1. Y(0001) in contact with Al2O3(0001) (corundum structure): ML-r2SCAN+rVV10 (remark: this method failed a lab check) adhesion energy Wad (capped at twice the metal's surface energy) 1.90 J m⁻²
2. Ag(111) in contact with YOF(0001) (rhombohedral oxyfluoride type): ML-r2SCAN+rVV10 (remark: this method failed a lab check) adhesion energy Wad (capped at twice the metal's surface energy) 0.427 J m⁻²
3. Pd(111) in contact with K-terminated KMgF3(001) (cubic perovskite type): ML-r2SCAN+rVV10 (remark: this method failed a lab check) adhesion energy Wad (capped at twice the metal's surface energy) 0.426 J m⁻²
4. Ir(111) in contact with MoO2(010) (tugarinovite type): ML-r2SCAN+rVV10 (remark: this method failed a lab check) adhesion energy Wad (capped at twice the metal's surface energy) 1.50 J m⁻²
5. Ag(001) in contact with La2SiO5(−101) (X1 oxyorthosilicate type): ML-r2SCAN+rVV10 (remark: this method failed a lab check) adhesion energy Wad (capped at twice the metal's surface energy) 0.73 J m⁻²
6. Pd(111) in contact with LaInO3(010) (orthorhombic perovskite type): ML-r2SCAN+rVV10 (remark: this method failed a lab check) adhesion energy Wad (capped at twice the metal's surface energy) 2.03 J m⁻²
7. Co(0001) in contact with B-terminated MgB2(0001) (aluminium diboride type): ML-r2SCAN+rVV10 (remark: this method failed a lab check) adhesion energy Wad (capped at twice the metal's surface energy) 4.93 J m⁻²
8. Rh(001) in contact with WO3(−101) (monoclinic tungsten trioxide type): ML-r2SCAN+rVV10 (remark: this method failed a lab check) adhesion energy Wad (capped at twice the metal's surface energy) 0.91 J m⁻²
9. RuAl(110) on PtCoO2(11−20) (delafossite structure): ML-r2SCAN+rVV10 (remark: this method failed a lab check) adhesion energy Wad (capped at twice the metal's surface energy) 3.11 J m⁻²
10. Mo(110) in contact with WO2(100) (tugarinovite type): ML-r2SCAN+rVV10 (remark: this method failed a lab check) adhesion energy Wad (capped at twice the metal's surface energy) 2.81 J m⁻²
11. Ag(111) in contact with TiSi-terminated Ti5Si3(10−11) (Mn5Si3 type): ML-r2SCAN+rVV10 (remark: this method failed a lab check) adhesion energy Wad (capped at twice the metal's surface energy) 2.32 J m⁻²
12. Pb(111) in contact with Si2N2O(010) (sinoite type): ML-r2SCAN+rVV10 (remark: this method failed a lab check) adhesion energy Wad (capped at twice the metal's surface energy) 0.84 J m⁻²
13. Rh(001) on TaN-ended TaN(10−11) (tungsten carbide structure): ML-r2SCAN+rVV10 (remark: this method failed a lab check) adhesion energy Wad (capped at twice the metal's surface energy) 4.54 J m⁻²
14. Bi(0001) in contact with MgWO4(010) (wolframite type): ML-r2SCAN+rVV10 (remark: this method failed a lab check) adhesion energy Wad (capped at twice the metal's surface energy) 0.307 J m⁻²
15. Al3Sc(111) in contact with HfO2(100) (polar orthorhombic hafnia structure): ML-r2SCAN+rVV10 (remark: this method failed a lab check) adhesion energy Wad (capped at twice the metal's surface energy) 1.38 J m⁻²
16. Cu(111) in contact with TeO2(100) (paratellurite type): ML-r2SCAN+rVV10 (remark: this method failed a lab check) adhesion energy Wad (capped at twice the metal's surface energy) 0.64 J m⁻²